Neural-network predictions for known or invented materials (not first-principles results).

With ML-r2SCAN+rVV10, we obtain for the KTaO₃ (110)/GeSb₂Te₄ (0001) interface an interface dipole of -0.06 eV.
With ML-r2SCAN+rVV10, we obtain for the (001) surface of RuSe2 in Pbca a tensile surface stress averaged over directions of 0.24 N/m.